Formula	Symmetry	Functional	Result
ZrSc3Ni12PtAu2	C2/m	ML-r2SCAN	lowest-energy plasmon 10.8 eV
Ta5V10Ge9	I422	ML-r2SCAN	ε″ (interband, 2 eV) 21.2